Values estimated by a neural network for possibly hypothetical materials (not simulated directly):

ordered In1.5Ga0.5O3 (space group Ia-3, #206), Br_{i} center by an ML model of the study of a defect (r²SCAN, against HSE06's band edges) (remark: further charges may be stable) -> E_form (mid-gap Fermi level, growth conditions favoring the defect) 5.34 eV
GaIn2Sb3 (space group Cc), Ga vacancy, in the growth that favours it most by ML-r²SCAN+rVV10 with HSE06 band edges (remark: further charges may be stable) -> formation energy (EF = Eg/2) 1.80 eV
Mg4ThTi5O16 (space group Cm, #8), Th_{Mg} center, in the growth that favours it most by ML-r²SCAN with HSE06 band edges (remark: further charges may be stable) -> formation energy (EF = Eg/2) -1.97 eV
KHF2 (space group I4/mcm), O on F's site, in the growth that favours it most by ML-r²SCAN with HSE06 band edges (remark: further charges may be stable) -> formation energy (EF = Eg/2) 1.86 eV
Ca3Al3NbSi2O14 (space group P321), interstitial H, in the growth that favours it most by ML-r²SCAN with HSE06 band edges (remark: further charges may be stable) -> formation energy (EF = Eg/2) 0.42 eV
PbS (space group Cmcm), interstitial F by an ML model of the study of a defect (r²SCAN+rVV10, against HSE06's band edges) (remark: further charges may be stable) -> E_form (mid-gap Fermi level, growth conditions favoring the defect) 0.83 eV
SrNdInO4 (space group P212121), V on In's site, in the growth that favours it most by ML-r²SCAN with HSE06 band edges (remark: further charges may be stable) -> formation energy (EF = Eg/2) 0.23 eV
Ba3MgSb2S9 (space group P63/mmc, #194), Al_{Mg} center, in the growth that favours it most by ML-r²SCAN with HSE06 band edges (remark: further charges may be stable) -> formation energy (EF = Eg/2) 0.33 eV